A machine-learned model estimated all of the following values to approximate the stated functional; they are not calculations or measurements. Some random noise has been added.

The ML-HSE data give the pair binding energy (positive if bound) for neutral pair from neutral constituents for a rhenium–palladium defect pair (Re_Ge–Pdᵢ) in zinc-blende SiGe (#216, ordered alloy structure) as 1.6 eV.
The ML-HSE functional places the binding energy (positive if they attract) (between neutral defects) for a Cr–Fe defect pair (Cr_i–Fe_i) in Ge at 1.9 eV.
At the ML-HSE level, the stepwise interstitial binding energy for the defect in diamond-cubic Ge (Fd-3m) made by adding interstitial cobalt to a dopant-vacancy complex of composition C3V (remark: all defects neutral) is 2.70 eV.
We consider Mg on Ge's site next to interstitial Ni in diamond-cubic Ge (Fd-3m), for which the ML-HSE pairing energy for neutral defects (positive means attraction) is 1.7 eV.
ML-HSE predicts the capture energy (drop in energy on adding one neutral interstitial to the neutral cluster) for the vacancy-dopant cluster As2V in germanium with hafnium at an interstitial site attached to be 3.2 eV.
The ML-HSE pair binding energy (neutral pair from neutral constituents, positive = bound) for a defect pair of Fe on a lattice site and Ru at an interstitial site in diamond-cubic germanium is 1.45 eV.
Within ML-HSE, the overall cluster binding energy (all species neutral, positive when more stable than the fully separated parts) for the vacancy-centred NBV cluster in silicon comes to 3.0 eV.
